A fitted model's guesses for real and hypothetical materials.

U3Ga2S2 in Pmm2; ML-r²SCAN, quasi-harmonic to first order; mean linear thermal expansion at 300 K by r2SCAN 11.3 10⁻⁶/K
LaMgNTe in P4/nmm; ML-r²SCAN, quasi-harmonic to first order; mean linear thermal expansion at 300 K by r2SCAN 11.7 10⁻⁶/K